Estimated by a model fitted to DFT

formula & functional & remark & work of separation [J/m²] \\
\hline
yttrium (0001) on ε-TaN-structured tantalum nitride (11−20) & ML-r²SCAN+rVV10 & this method has passed no lab check, and failed one on pairs that react & 3.42 \\
I4/mcm Pt3Ge (101) on P3121 gallium phosphate (0001) & ML-r²SCAN+rVV10 & this method failed a lab check: work of separation & 1.64 \\
C2/m niobium diantimonide (20-1) on Fd-3m magnesium scandium sulfide (100) & ML-r²SCAN+rVV10 & this method failed a lab check: work of separation & 0.65 \\
P-3m1 Ta2C(0001) on R-3 La4Ti3O12(0001) & ML-r²SCAN+rVV10 & this method failed a lab check: work of separation & 1.78 \\
nickel (001) on lanthanum aluminate (10−14) & ML-r²SCAN+rVV10 & this method failed a lab check: a work of adhesion's change between two substrates & 1.63 \\
I-4m2 KGa3(112) on Fd-3m ZnGa2O4(100) & ML-r²SCAN+rVV10 & - & 1.52 \\
Pa-3 MgSe2 (110) on P42/nmc mercuric iodide (001) & ML-r²SCAN+rVV10 & - & 0.23 \\
Pm-3m praseodymium hexaboride (111) on P4/mmm BaNb7O9 (001) & ML-r²SCAN+rVV10 & - & 1.04 \\